Properties predicted by machine learning for materials that may not exist (not calculations)

formula	space group	theory	cohesive energy with spin-orbit coupling [eV/atom]
RuMn5Pt6	P4mm, no. 99	ML-r2SCAN	5.0